{"compound": "orthorhombic C8H6O4", "space_group": "No. 51", "method": "ML-DFT (r2SCAN)", "average LTC at 300 K excluding isotope scattering, from r2SCAN Boltzmann transport calculations [W/m·K]": 2.60}
{"compound": "tetragonal Cu2GaBS4", "space_group": "No. 82", "system": "In-for-Cu substitution", "method": "ML-r²SCAN with HSE06 band edges", "remark": "further charges may be stable", "(1+/0) thermodynamic transition level above the valence band edge [eV]": 1.56}
{"compound": "tetragonal Rb2K2ZrPo4", "space_group": "No. 112", "method": "ML-DFT (r2SCAN)", "shear modulus G [GPa]": 4.46}
{"compound": "hexagonal Ti2V3O8", "space_group": "No. 173", "system": "temperature: 300 K", "method": "ML-r²SCAN+U", "lattice thermal conductivity without isotope scattering [W/m·K]": 10.5}
{"compound": "melt-quenched amorphous Ge34Ga4Te62", "method": "ML-r²SCAN+D3", "remark": "a learned potential made the glass", "formation energy per atom [eV per atom]": 0.03}
{"compound": "monoclinic yttrium oxyorthogermanate", "space_group": "No. 15", "system": "O-site vacancy", "method": "ML-r²SCAN with HSE06 band edges", "remark": "further charges may be stable", "(0/1-) thermodynamic transition level above the valence band edge [eV]": 5.45}
{"compound": "cubic Mo3Ge(100)/cubic Si(111) interface, coincidence cell 2", "method": "ML-r²SCAN+rVV10", "remark": "this method failed a lab check", "separation work [J/m²]": 3.51}
{"compound": "Y6V5S", "space_group": "C2/m", "method": "ML-DFT (r2SCAN)", "shear modulus G [GPa]": 30.9}
{"compound": "rhombohedral CaMo6Se8", "space_group": "No. 148", "system": "neutral Se-site vacancy, Se-rich growth conditions", "method": "ML-DFT (r2SCAN)", "formation energy E_f [eV]": 2.72}
{"compound": "amorphous Ge18Si11Se51Bi20", "method": "an ML model of a learned potential", "density ρ [g/cm³]": 4.64}
{"compound": "orthorhombic TmNiSn", "space_group": "No. 62", "system": "(001) slab", "method": "ML-DFT (r2SCAN)", "vacuum work function [eV]": 3.55}
{"compound": "trigonal NaTlTeF6", "space_group": "No. 163", "method": "ML-DFT (r2SCAN)", "E_form [eV per atom]": -2.28}
{"compound": "Ca2PaAs3", "space_group": "C2/m", "system": "(10-1) surface", "method": "ML-DFT (r2SCAN)", "ionization potential (IP) [eV]": 4.37}
{"compound": "La2ZnTiO6", "space_group": "P21/c", "method": "ML-DFT (r2SCAN)", "CBM effective mass [m_e]": 3.7}
{"compound": "orthorhombic Nb3MnC", "space_group": "No. 63", "method": "ML-DFT (PBEsol)", "estimated band gap [eV]": 0.00}
{"compound": "hexagonal lanthanum metal", "space_group": "No. 194", "system": "isolated Sc impurity", "method": "ML-DFT (r2SCAN)", "dissolution energy from the elemental solute [eV]": 0.28}
{"compound": "Ba2Sr2BeO5", "space_group": "Pmc21", "method": "ML-r²SCAN and HSE06", "static dielectric constant κ": 17.1}
{"compound": "trigonal Mg6Sn2Ge", "space_group": "No. 164", "method": "ML-DFT (r2SCAN)", "hole mass [m_e]": 0.299}
{"compound": "cubic HgFeVO4", "space_group": "No. 216", "method": "ML-r²SCAN+U and HSE06", "static dielectric constant κ": 13.6}
{"compound": "cubic ordered Mg0.75Cd0.25Te", "space_group": "No. 215", "system": "(110) slab", "method": "ML-r²SCAN+rVV10", "ionization potential (IP) [eV]": 5.97}
{"compound": "trigonal W3GeN6", "space_group": "No. 162", "method": "ML-DFT (r2SCAN)", "estimated band gap [eV]": 0.00}
{"compound": "melt-quenched amorphous Si0.9Mg0.1O1.655N0.164", "method": "ML-DFT (r2SCAN)", "remark": "a learned potential made the glass", "formation energy per atom [eV per atom]": -2.70}
{"compound": "YBi3O6", "space_group": "C2", "method": "ML-hybrid DFT (HSE06)", "estimated band gap [eV]": 3.15}
{"compound": "melt-quenched amorphous 41.8La2O3–35.5HfO2–22.7SiO2 (mol%)", "method": "ML-r²SCAN+rVV10", "remark": "a learned potential made the glass", "formation energy per atom [eV per atom]": -3.66}
{"compound": "tetragonal NbAs(001)/tetragonal CaWO4(001)", "method": "ML-r²SCAN+rVV10 with HSE06 band edges", "remark": "this method failed a lab check", "n-type SBH [eV]": 0.95}
{"compound": "TiNb4VTe12", "space_group": "C2/m", "method": "ML-r²SCAN+rVV10", "plasma energy ħω_p [eV]": 1.65}
{"compound": "monoclinic C8H10O8P2U", "space_group": "No. 14", "method": "ML-r²SCAN+rVV10", "bulk modulus B [GPa]": 21.3}
{"compound": "tetragonal Ni6N4", "space_group": "No. 136", "method": "ML-hybrid DFT (HSE06)", "E_form [eV per atom]": 0.16}
{"compound": "orthorhombic ZnIn2AgPS6", "space_group": "No. 33", "system": "F-for-S substitution", "method": "an ML model of the study of a defect (r²SCAN, against HSE06's band edges)", "remark": "further charges may be stable", "defect formation energy at mid-gap under the most favorable growth conditions [eV]": 0.90}
{"compound": "I23 Bi12GeO20(110) on Pnma Ba3GeO(010)", "method": "ML-r²SCAN+rVV10 with HSE06 band edges", "valence-band edge of Bi12GeO20 above that of Ba3GeO [eV]": -2.75}
{"compound": "monoclinic InGa3N4(010) [wurtzite (11-20)]/tetragonal FeSn2(110) interface", "method": "ML-r²SCAN+rVV10", "remark": "this method failed a lab check", "separation work [J/m²]": 1.72}
{"compound": "ScGa2 contact on Ge(111)", "method": "ML-r²SCAN with HSE06 band edges", "remark": "this method failed a lab check", "n-type SBH [eV]": 0.36}